Machine-learning estimates.

* C10H6Br2O [P212121]: ML-r²SCAN+rVV10 and r²SCAN ⟨ħω_LO⟩ 33.4 meV
* Cs7RbTb8Se16 [Fdd2]: ML-DFT (r2SCAN) ⟨ħω_LO⟩ 20.6 meV
* Li2La3S2NO3 [P21]: ML-DFT (r2SCAN) ⟨ħω_LO⟩ 51.4 meV
* CuZnO(AsO4) [Pnnm]: ML-r²SCAN+rVV10 and r²SCAN ⟨ħω_LO⟩ 47.1 meV
* SrSe2S [P-421m]: ML-r²SCAN+rVV10 and r²SCAN ⟨ħω_LO⟩ 18.4 meV
* Rb2BiNpS4 [P2/m]: ML-r²SCAN+rVV10 and r²SCAN ⟨ħω_LO⟩ 26.9 meV
* As2Se2S [R-3m]: ML-r²SCAN+rVV10 and r²SCAN ⟨ħω_LO⟩ 24.6 meV
* PrAlO3 [R-3c]: ML-DFT (r2SCAN) ⟨ħω_LO⟩ 70.2 meV